{"compound": "interface between TiB and Si(110), with interfacial Se", "method": "ML-r2SCAN with HSE06 band edges", "remark": "this method failed a lab check", "n-type Schottky barrier [eV]": 0.32}
{"compound": "interface between Sc3RuC4 and β-Ga2O3(001)", "method": "ML-r2SCAN with HSE06 band edges", "remark": "this method failed a lab check", "n-type Schottky barrier [eV]": -0.14}